Surrogate-model predictions

According to surrogate HSE06, Ge at an In site next to a La atom occupying an In site in bixbyite In2O3 has a binding energy in the neutral charge state of 0.2 eV.
At the surrogate HSE06 level, As on B's site next to interstitial Cu in cubic BAs shows a binding energy (attraction positive) for As_B(+2) + Cu_i(+1) → As_B–Cu_i(+3) of -0.88 eV.
At the ML-HSE06 level, the Ti_Zn-F_i complex in wurtzite ZnO shows a binding energy for Ti_Zn(+2) + F_i(-1) → Ti_Zn–F_i(+1) of 1.24 eV.
According to estimated HSE06, a single I atom replacing O and Sc substituting for Hf on neighbouring sites in monoclinic HfO2 has a binding energy (positive if they attract) (I_O(+3) + Sc_Hf(-1) → I_O–Sc_Hf(+2)) of 1.52 eV.
According to ML-estimated HSE06, the Ce vacancy immediately neighbouring an extra K atom between lattice sites in fluorite CeO2 has a pair binding energy at total charge -3 of 2.1 eV.
At the surrogate HSE06 level, B on Al's site next to Hf on Al's site in corundum (Al2O3) shows a binding energy evaluated at mid-gap of 0.51 eV.
At the ML-predicted HSE06 level, Se on O's site next to Si on Zr's site in HfZrO4 (Pc) (an ordered alloy) shows a binding energy for all-neutral constituents of 1.55 eV.
At the ML-HSE06 level, B substituting for Si as a nearest neighbour of the Mg_Si substitutional defect in hafnon, HfSiO4 shows a neutral binding energy of 1.36 eV.
At the estimated HSE06 level, the As_Ge-W_Si pair in zinc-blende SiGe (F-43m) (an ordered alloy) shows a stabilization energy of the pair in As_Ge(+1) + W_Si(+1) → As_Ge–W_Si(+2) of -0.14 eV.
At the ML-estimated HSE06 level, substitutional N on the O site with substitutional Se on the O site as its nearest neighbour in hexagonal La2O3 shows a binding energy (positive if they attract) (N_O(-1) + Se_O(0) → N_O–Se_O(-1)) of 0.17 eV.
According to ML-estimated HSE06, Y occupying one Ga site and one H atom in an interstitial position side by side in β-Ga2O3 has a pair binding energy for a Fermi level at the conduction band's bottom of 0.13 eV.
According to ML-estimated HSE06, Br at a N site paired with a F atom at an interstitial site in wurtzite GaN (P63mc) has a stabilization energy of the pair in Br_N(+2) + F_i(-1) → Br_N–F_i(+1) of 1.34 eV.
According to ML-estimated HSE06, a complex of Zn in place of one Ga atom and a Co interstitial in In0.5Ga0.5As, with In and Ga in alternate (001) planes (the real alloy is mostly random) has a E_B (neutral) of 1.09 eV.
According to ML-HSE06, Ba at a site normally held by Si adjacent to As at a site normally held by O in alpha-quartz SiO2 (P3221) has a defect-pair binding energy for As_O(+2) + Ba_Si(+1) → As_O–Ba_Si(+3) of 6.68 eV.
According to ML-estimated HSE06, the Re_Mg-Sc_Mg complex in rock-salt MgO has a binding energy (positive if they attract) (Fermi level at mid-gap) of -0.51 eV.
At the ML-estimated HSE06 level, S on C's site next to interstitial Co in C (Fd-3m) shows a complex binding energy, S_C(0) + Co_i(0) → S_C–Co_i(0) of 2.08 eV.
At the estimated HSE06 level, the La_In substitutional defect and F at an interstitial site side by side in zinc-blende InP (F-43m) shows a defect-pair binding energy for La_In(0) + F_i(+1) → La_In–F_i(+1) of 0.35 eV.
According to estimated HSE06, the first-neighbour pair formed by substitutional O on the N site and an extra Li atom between lattice sites in wurtzite AlN (P63mc) has a binding energy, neutral complex from neutral partners of 2 eV.
According to surrogate HSE06, N on O's site next to Si on O's site in rhombohedral LaAlO3 (R-3c) has a charge-conserving binding energy for N_O(-1) + Si_O(+2) → N_O–Si_O(+1) of 1.96 eV.
At the ML-HSE06 hybrid DFT level, interstitial vanadium adjacent to interstitial hydrogen in diamond cubic silicon shows a binding energy (positive if they attract) (H_i(0) + vanadium_i(+1) → H_i–vanadium_i(+1)) of 1.86 eV.
At the ML-HSE06 level, the P_Ge-Zn_Ge complex in rutile GeO2 (P42/mnm) shows an energy lowering upon pairing, P_Ge(+1) + Zn_Ge(0) → P_Ge–Zn_Ge(+1) of 0.62 eV.
At the ML-HSE06 level, substitutional B on the Mo site paired with the Na interstitial at nearest-neighbour distance in molybdenite (MoS2) (P63/mmc) shows a binding energy with pair and constituents neutral of 2.06 eV.
At the ML-HSE06 level, a nearest-neighbor pair of a Sn atom occupying a Ge site and Li on the Ge site in diamond-cubic Ge shows a stabilization energy of the pair in Li_Ge(-3) + Sn_Ge(0) → Li_Ge–Sn_Ge(-3) of -0.06 eV.
According to surrogate HSE06, a complex of one N atom in an interstitial position and F at a site normally held by O at nearest-neighbour separation in wurtzite BeO has a complex binding energy, F_O(+1) + N_i(-1) → F_O–N_i(0) of 2.2 eV.
At the ML-estimated HSE06 level, N on the C sublattice paired with the O-on-Si substitution at nearest-neighbour distance in 3C-SiC (F-43m) shows an energy released by the reaction N_C(+1) + O_Si(+1) → N_C–O_Si(+2) of 0.32 eV.
According to ML-predicted HSE06, Cl at a site normally held by Te as a nearest neighbour of a single Re atom replacing Cd in zinc-blende CdTe (F-43m) has a reaction energy gain for Cl_Te(+1) + Re_Cd(0) + e⁻ → Cl_Te–Re_Cd(0) of 0.45 eV.
At the ML-HSE06 level, Ca on Ga's site next to N on P's site in zinc-blende GaP shows a neutral complex dissociation energy of 0.77 eV.
According to ML-estimated HSE06, substitutional tantalum on the tungsten sublattice beside a Nb_W substitution in 2H-WS2 has a pair binding energy (Nb_W(-1) + Ta_W(-1) + h⁺ → Nb_W–Ta_W(-1)) of -0.29 eV.
At the ML-predicted HSE06 level, B on Zr's site next to a vacancy of Si in zircon, ZrSiO4 shows a stabilization energy of the pair in B_Zr(+1) + v_Si(0) → B_Zr–v_Si(+1) of 1.77 eV.
According to surrogate HSE06, the nearest-neighbour pair of substitutional Al on the Zr site and Re on the Zr sublattice in monoclinic ZrO2 (P21/c) has a fixed-charge binding energy for Al_Zr(-1) + Re_Zr(+2) → Al_Zr–Re_Zr(+1) of 0.65 eV.
According to ML-predicted HSE06, a single In atom replacing Ga with Ga substituting for In as its nearest neighbour in crystalline InGaZnO4, with Ga and Zn ordered in rows has a binding energy at E_F = the valence band's top of 0.07 eV.
According to ML-estimated HSE06, a complex of B at a Sr site and P substituting for O in tetragonal SrTiO3 (I4/mcm) has a reaction energy gain for B_Sr(+1) + P_O(-1) → B_Sr–P_O(0) of 1.5 eV.